Surrogate-model predictions

Crystal	Functional	Remark	Work of separation [J/m²]
P4/mmm FePd(101) on Fm-3m Au(111)	ML-estimated r²SCAN+rVV10	-	2.8
SrPd2(111)/titanium diselenide (0001) interface	ML-estimated r²SCAN+rVV10	-	1.49
Nb5B6(010)/cobalt disilicide (111) interface	ML-estimated r²SCAN+rVV10	-	4.42
Fd-3m NdMg2(111) on P-3m1 SrMg2Sb2(0001)	ML-estimated r²SCAN+rVV10	this method failed a lab check: work of separation	1.23
gold(100)/Y2BiO2(101) interface	ML-estimated r²SCAN+rVV10	-	1.36
Pbcn Mo2C(010) on Pca21 ZrO2(110)	ML-estimated r²SCAN+rVV10	this method failed a lab check: work of separation	2.57
sodium magnesium fluoride (101)/Rb2Se3(010) interface	ML-estimated r²SCAN+rVV10	-	0.58
SrTl(100)/CuAu3(111) interface	ML-estimated r²SCAN+rVV10	-	2.16
I4/mmm SrGa4(112) on P4mm BaTiO3(100)	ML-estimated r²SCAN+rVV10	this method failed a lab check: work of separation	1.1
Pmc21 AlGaN2(100) [wurtzite (11-20)] on P-1 HfZrO4(001) [baddeleyite (001)]	ML-estimated r²SCAN+rVV10	-	3.55
P42/nmc Nb4O5(101) on Pnma PtSi(011)	ML-estimated r²SCAN+rVV10	-	2.08
palladium diarsenide (110)/nickel arsenide (10-11) interface	ML-estimated r²SCAN+rVV10	-	1.84
zinc aluminate (111)/titanium trisulfide (10-1) interface	ML-estimated r²SCAN+rVV10	-	1.15
Ru(0001) on MoB2(01−12) (rhombohedral MoB2 structure)	ML-estimated r²SCAN+rVV10	this method has passed no lab check, and failed one on pairs that react	4.31
tantalum hemicarbide (01-11)/Mg2NF(001) interface	ML-estimated r²SCAN+rVV10	this method failed a lab check: work of separation	1.63
zirconium tritelluride (001)/orthorhombic strontium zirconate (001) interface	ML-estimated r²SCAN+rVV10	this method failed a lab check: work of separation	0.45
rutile-type osmium dioxide (110) with a niobium(110) overlayer	ML-estimated r²SCAN+rVV10	this method has passed no lab check, and failed one on pairs that react	4.31
perovskite calcium stannate (010)/cadmium fluoride (110) interface	ML-estimated r²SCAN+rVV10	-	1.56
TmTl(110)/tantalum disilicide (0001) interface	ML-estimated r²SCAN+rVV10	-	2.62
Pd4Se(001)/argon(111) interface	ML-estimated r²SCAN+rVV10	this method failed a lab check: work of separation	0.22
Fm-3m La(111) on P4/mmm FePt(101)	ML-estimated r²SCAN+rVV10	-	3.4
pentaniobium trisilicide (100)/tetragonal molybdenum dioxide (001) interface	ML-estimated r²SCAN+rVV10	-	3.06
P42/nmc Nb4O5(201) on Imma Ca3GeO(110)	ML-estimated r²SCAN+rVV10	this method failed a lab check: work of separation	2.01
P-4m2 InGaAs2(001) [zincblende (100)] on R-3m Tl2O(0001)	ML-estimated r²SCAN+rVV10	-	0.39